| Crystal | Symmetry | Theory | G [GPa] |
|---|---|---|---|
| Ti15Co5Sb12N4 | Cmm2 | ML-r²SCAN | 66 |